Q: What does an ML model of a dielectric-dependent hybrid + SOC give for the BaZrxGe1−xO3 (x = 0.25)/KTaO3 heterojunction, pseudomorphic on SrTiO3(001) (remark: this method failed a lab check)?
A: The VBO (BaZr0.25Ge0.75O3 − KTaO3) is 0.29 eV.